Crystal	Space group	Case	Method	Remark	Result
orthorhombic ordered Mg0.75Cd0.25O	Pmmm, no. 47	Li on the Mg site (Li_Mg)	an ML model of the study of a defect (r2SCAN, against HSE06's band edges)	further charges may be stable	formation energy of the defect with the Fermi level at mid-gap, under growth conditions that favour it -0.38 eV
chalcopyrite AgInTe2	-	Zr on the In site (Zr_In), growth conditions giving the lowest defect formation energy	ML-r2SCAN+rVV10 with HSE06 band edges	further charges may be stable	defect formation energy at mid-gap 1.29 eV
monoclinic Ca5Si2N6	C2/m, no. 12	Al on the Si site (Al_Si), growth conditions giving the lowest defect formation energy	ML-r2SCAN with HSE06 band edges	further charges may be stable	defect formation energy at mid-gap -0.07 eV
trigonal BaMg2Bi2	P-3m1, no. 164	Sn on the Bi site (Sn_Bi), growth conditions giving the lowest defect formation energy	ML-r2SCAN+rVV10 with HSE06 band edges	further charges may be stable	defect formation energy at mid-gap 0.27 eV
monoclinic C8HN4O2Rb	P2_1/c, no. 14	Pd interstitial (Pd_i)	an ML model of the study of a defect (r2SCAN, against HSE06's band edges)	further charges may be stable	formation energy of the defect with the Fermi level at mid-gap, under growth conditions that favour it 2.04 eV
monoclinic CuGaTeS	Cc, no. 9	Zn on the Te site (Zn_Te), growth conditions giving the lowest defect formation energy	ML-r2SCAN with HSE06 band edges	further charges may be stable	defect formation energy at mid-gap 2.46 eV
tetragonal ordered Mg0.25Hg0.25Cd0.5S	I-42m, no. 121	C on the S site (C_S), growth conditions giving the lowest defect formation energy	ML-r2SCAN+rVV10 with HSE06 band edges	further charges may be stable	defect formation energy at mid-gap 5.32 eV
trigonal ZrS2	P-3m1, no. 164	Nb on the Zr site (Nb_Zr)	an ML model of the study of a defect (r2SCAN+rVV10, against HSE06's band edges)	further charges may be stable	formation energy of the defect with the Fermi level at mid-gap, under growth conditions that favour it 0.51 eV
InClF2	Cmcm	F vacancy, in the growth that favours it most	ML-r2SCAN with HSE06 band edges	further charges may be stable	defect formation energy at mid-gap -0.16 eV
NaP	P212121	B on P's site, in the growth that favours it most	ML-r2SCAN with HSE06 band edges	further charges may be stable	defect formation energy at mid-gap 2.46 eV
cubic LiVCoAl	F-43m, no. 216	Al vacancy (Vac_Al), growth conditions giving the lowest defect formation energy	ML-r2SCAN+rVV10 with HSE06 band edges	further charges may be stable	defect formation energy at mid-gap 2.92 eV
tetragonal Cu2InBSe4	I-4, no. 82	Be on the B site (Be_B), growth conditions giving the lowest defect formation energy	ML-r2SCAN with HSE06 band edges	further charges may be stable	defect formation energy at mid-gap -0.30 eV